These notes report only estimates from a machine-learned model of what the named methods would give, not calculations or measurements. Some random noise has been added.

In ML-predicted HSE06, the defect-pair binding energy (all species neutral, positive for attraction) associated with a pair of adjacent defects in bulk 2H-WS2 comprising one Sc atom in an interstitial position and the Cl_S substitutional defect is about 0.4 eV.
Evaluating the neutral-pair binding energy for Hf0.5Zr0.5O2 in hafnia's polar orthorhombic form, with Hf and Zr in alternate (001) planes containing C on the O sublattice and interstitial Zr as nearest neighbours with ML-predicted HSE06 gives 5.0 eV.
Checked the ML-predicted HSE06 neutral-state binding energy for a defect pair in WS2 (P63/mmc) with a single Li atom replacing W next to one H atom in an interstitial position and got 1.8 eV.
Turning to the centre in bixbyite Sc2O3 resulting from the capture of a single S interstitial by a vacancy left by a missing O atom, the ML-predicted HSE06 neutral complex binding energy amounts to about 7.7 eV.
For Zn on the B sublattice and interstitial Au in adjacent positions in the BN (P63/mmc) lattice (remark: all defects neutral), the pairwise binding energy at the ML-predicted HSE06 level of theory is about 2.54 eV.
Checked the ML-predicted HSE06 pair stabilization energy (energy saved by combining two neutral defects into a neutral complex) for interstitial Cu paired with the As-on-O substitution at nearest-neighbour distance in SnO (P4/nmm) and got about 1.0 eV.
